{"compound": "monoclinic Fe6PGe2", "space_group": "C2/m", "method": "ML-r²SCAN", "bare conduction-electron plasma energy Ep [eV]": 3.55}
{"compound": "cubic Ba3Cu4Al4", "space_group": "I-43m", "method": "ML-r²SCAN", "bare conduction-electron plasma energy Ep [eV]": 2.57}